Y$_4$InSe$_2$S (P2/m) / ML-r2SCAN+rVV10 / transverse contraction ratio 0.261